Surrogate-model predictions

| Formula | Theory | Remark | Work of separation (WoS) [J m⁻²] |
|---|---|---|---|
| CoSi2(111) [Fm-3m] grown on LuPd(110) [Pm-3m] | estimated r²SCAN+rVV10 | - | 3.15 |
| LaCu2(10-11) [P6/mmm] grown on AgLaOS(001) [P4/nmm] | estimated r²SCAN+rVV10 | this method failed a lab check: work of separation | 2.22 |
| Cr(110) [Im-3m] grown on MnTiO3(10-14) [R-3] | estimated r²SCAN+rVV10 | this method failed a lab check: work of separation | 2.06 |
| TiSi(110) [Pnma] grown on SnSe(111) [Cmcm] | estimated r²SCAN+rVV10 | this method failed a lab check: work of separation | 1.4 |